Rough figures, taken from calculations and perturbed at random

When interstitial fluorine (F<sub>i</sub>) diffusion in SiC (silicon carbide) in P6<sub>3</sub>mc (4H, 1- charge state) is calculated with approximate HSE06 hybrid DFT, the energy barrier for migration within the (0 0 1) plane is 2.43 eV.
When vacancy-mediated copper diffusion on the cadmium sublattice in CdTe (cadmium telluride) (3- charge state) is calculated with approximate r2SCAN meta-GGA (remark: The guest and the vacancy have formal charges of one sign, so they may repel, and be kept together only by the definition), the three-dimensional migration energy is 1.29 eV.
When interstitial titanium (Ti<sub>i</sub>) diffusion in HfO<sub>2</sub> (hafnium oxide) in P2<sub>1</sub>/c (monoclinic, 2+ charge state) is calculated with approximate r2SCAN meta-GGA (remark: If the spin changes on the way, to 2 unpaired electrons, the barrier in r2SCAN could be as low as 2.66 eV; If the spin changes on the way, to 2 unpaired electrons, the barrier in HSE06 could be as low as 2.61 eV), the migration energy (E<sub>m</sub>) parallel to [1 0 1] is 2.68 eV.
When the (Al<sub>Si</sub> + Sn<sub>Si</sub>) complex in low quartz (silica) is calculated with approximate HSE06 hybrid DFT, the E<sub>b</sub> for Al<sub>Si</sub><sup>×</sup> + Sn<sub>Si</sub><sup>×</sup> -> (Al<sub>Si</sub>-Sn<sub>Si</sub>)<sup>×</sup> (positive = bound) is 0.19 eV.
When the (Hf<sub>Al</sub> + H<sub>i</sub>) complex in α-alumina in R-3c is calculated with approximate HSE06 hybrid DFT, the ε(2+/0) − E<sub>v</sub> is 4.42 eV.